# Surrogate-model predictions (not first-principles results)

- Ni2Ge on top of InAlAs2(110): ML-r2SCAN meta-GGA γ_int 1.01 J/m^2
- CaAg on top of GaN(000-1): ML-r2SCAN meta-GGA γ_int 0.96 J/m^2
- Dy on SiGe(001): ML-r2SCAN meta-GGA γ_int -2.53 J/m^2
- Ni3Al on ZnO(10-10): ML-r2SCAN meta-GGA γ_int 0.84 J/m^2
- CuAl2 on GaSb(110): ML-r2SCAN meta-GGA γ_int 0.86 J/m^2
- ScB2 on top of H-terminated diamond(110): ML-r2SCAN meta-GGA γ_int 1.45 J/m^2
- NbIr on top of GaN(0001): ML-r2SCAN meta-GGA γ_int 1.05 J/m^2
- Mg2Cu on top of 4H-SiC(0001): ML-r2SCAN meta-GGA γ_int 1.46 J/m^2
- FeSn on top of Cd2SeTe(001): ML-r2SCAN meta-GGA γ_int 1.15 J/m^2
- Zr2Ga on top of H-terminated diamond(001): ML-r2SCAN meta-GGA γ_int 1.85 J/m^2
- MgIn on top of AlGaAs2(001): ML-r2SCAN meta-GGA γ_int 0.22 J/m^2
- Mo3Si on top of O-terminated diamond(001): ML-r2SCAN meta-GGA γ_int -1.48 J/m^2
- LaRh2 on top of Ge(111): ML-r2SCAN meta-GGA γ_int -0.37 J/m^2
- RhIn on top of β-Ga2O3(001): ML-r2SCAN meta-GGA γ_int 1.37 J/m^2
- CoGa on top of Cd2SeTe(110): ML-r2SCAN meta-GGA γ_int 0.90 J/m^2
- In on top of SiGe(110): ML-r2SCAN meta-GGA γ_int 0.54 J/m^2
- AuSn on GaN(10-10): ML-r2SCAN meta-GGA γ_int 1.34 J/m^2
- ZrVSi on top of AlGaN2(0001): ML-r2SCAN meta-GGA γ_int 0.45 J/m^2
- HfOs on top of β-Ga2O3(001): ML-r2SCAN meta-GGA γ_int -1.11 J/m^2
- YCu2 on top of CdS(0001): ML-r2SCAN meta-GGA γ_int -1.90 J/m^2
- Ni2P on top of AlGaAs2(001): ML-r2SCAN meta-GGA γ_int 0.96 J/m^2
- Pt3Sn on top of Ge(110): ML-r2SCAN meta-GGA γ_int -0.26 J/m^2
- NbB2 on top of GaAs(001): ML-r2SCAN meta-GGA γ_int 1.38 J/m^2
- NiAl on InAs(110): ML-r2SCAN meta-GGA γ_int 1.32 J/m^2